Rough figures, taken from calculations and perturbed at random

polar orthorhombic HfO2, N occupying one O site paired with Si substituting for Hf at nearest-neighbour distance / approximate HSE06 (remark: some electrons of N_O–Si_Hf(-2) may be the host's own) / energy lowering upon pairing, N_O(-1) + Si_Hf(-1) → N_O–Si_Hf(-2): -0.25 eV